# Estimates from a network trained on simulations for real and hypothetical materials (not first-principles results)

compound; method; segregation free energy at grain boundaries (ΔF_seg) [eV]
O in the Au matrix (T = 600 K); ML-DFT-r2SCAN; -0.37
Re in the Mo matrix (T = 400 K); ML-DFT-r2SCAN; -0.37
Tl in the Ni matrix (T = 700 K); ML-DFT-r2SCAN; -0.97
Au in the Cu matrix (T = 500 K); ML-DFT-r2SCAN; -0.33
Mg in Cu at 900 K; ML-DFT-r2SCAN; -0.44
Al in the Mo matrix (T = 500 K); ML-DFT-r2SCAN; -0.25
K in the Ni matrix (T = 600 K); ML-DFT-r2SCAN; -2.01
Cd in the Ta matrix (T = 550 K); ML-DFT-r2SCAN; -0.42
Nb in Al at 550 K; ML-DFT-r2SCAN; -0.38
V in the Pt matrix (T = 550 K); ML-DFT-r2SCAN; 0.00
F in Ag at 550 K; ML-DFT-r2SCAN; -0.62
Sr in the Cu matrix (T = 850 K); ML-DFT-r2SCAN; -1.93
Zn in the Mo matrix (T = 900 K); ML-DFT-r2SCAN; -0.54
I in Cu at 850 K; ML-DFT-r2SCAN; -1.26
I in the Mo matrix (T = 500 K); ML-DFT-r2SCAN; -1.76
Ni in the Au matrix (T = 650 K); ML-DFT-r2SCAN; -0.17
As in the Cu matrix (T = 500 K); ML-DFT-r2SCAN; -0.62
Te in the Ta matrix (T = 550 K); ML-DFT-r2SCAN; -0.96
Y in the Ag matrix (T = 600 K); ML-DFT-r2SCAN; -0.40
P in the Cu matrix (T = 550 K); ML-DFT-r2SCAN; -0.87
Ni in the Au matrix (T = 900 K); ML-DFT-r2SCAN; -0.18
Hg in the Al matrix (T = 400 K); ML-DFT-r2SCAN; -0.46
In in Ru at 550 K; ML-DFT-r2SCAN; -0.74
Ga in the Cu matrix (T = 450 K); ML-DFT-r2SCAN; -0.23